Neural-network predictions for known or invented materials.

With ML-HSE06 + SOC, we obtain for the Ge$_{0.84375}$Si$_{0.15625}$/ZnTe$_{0.25}$Se$_{0.75}$ interface on Zn$_{0.6875}$Cd$_{0.3125}$Se(110) (remark: this method failed a lab check) a conduction band offset of the second layer with respect to the first layer of 0.37 eV.
Calculations on the AlSb$_{0.4375}$As$_{0.5625}$/AlSb$_{0.75}$As$_{0.25}$ interface on InP(001) with ML-HSE06 + SOC (remark: this method failed a lab check) yield a conduction band offset of the second layer with respect to the first layer of 0.05 eV.
With ML-HSE06 + SOC, we obtain for Zn0.5Cd0.5Se0.5Te0.5/AlAs0.3125Sb0.6875 on Al0.875Ga0.125Sb(001) (remark: this method failed a lab check) a conduction band offset of the second layer with respect to the first layer of 0.49 eV.
Calculations on the CdSe/In$_{0.1875}$Al$_{0.75}$Ga$_{0.0625}$As$_{0.8125}$Sb$_{0.1875}$ interface on GaSb(001) with ML-HSE06 + SOC (remark: this method failed a lab check) yield a conduction band offset of the second layer with respect to the first layer of 0.79 eV.